Properties predicted by machine learning for known or invented materials (not calculations)

ML-r²SCAN run on largely disordered IrTi/a-Al2O3 interface (remark: a learned potential made the glass) finished: work of separation with slabs frozen at the interface geometry = 3.75 J/m2
ML-r²SCAN run on Sr3Nb/a-HfO2 interface (remark: a learned potential made the glass) finished: work of separation with slabs frozen at the interface geometry = 2.69 J/m2
ML-r²SCAN run on crystalline Zr3AlC4/a-Al2O3 interface (remark: a learned potential made the glass) finished: work of separation with slabs frozen at the interface geometry = 2.93 J/m2
ML-r²SCAN run on crystalline WMoC2 on amorphous HfO2 (remark: a learned potential made the glass) finished: work of separation with slabs frozen at the interface geometry = 1.49 J/m2
ML-r²SCAN run on crystalline Ta3TiN4/a-SiO2 interface (remark: a learned potential made the glass) finished: work of separation with slabs frozen at the interface geometry = 0.43 J/m2
ML-r²SCAN run on largely disordered Zr3Cr/a-HfO2 interface (remark: a learned potential made the glass) finished: work of separation with slabs frozen at the interface geometry = 3.93 J/m2
ML-r²SCAN run on YAu/a-Al2O3 interface (remark: a learned potential made the glass) finished: work of separation with slabs frozen at the interface geometry = 2.70 J/m2
ML-r²SCAN run on Pd3Ir on amorphous Al2O3 (remark: a learned potential made the glass) finished: work of separation with slabs frozen at the interface geometry = 1.05 J/m2
ML-r²SCAN run on crystalline Be3TaN4/a-Al2O3 interface (remark: a learned potential made the glass) finished: work of separation with slabs frozen at the interface geometry = 2.48 J/m2
ML-r²SCAN run on crystalline Tc/a-ZrO2 interface (remark: a learned potential made the glass) finished: work of separation with slabs frozen at the interface geometry = 2.41 J/m2
ML-r²SCAN run on crystalline Ta3AlN4/a-SiO2 interface (remark: a learned potential made the glass) finished: work of separation with slabs frozen at the interface geometry = 1.19 J/m2
ML-r²SCAN run on crystalline Mo3Tc on amorphous ZrO2 (remark: a learned potential made the glass) finished: work of separation with slabs frozen at the interface geometry = 2.70 J/m2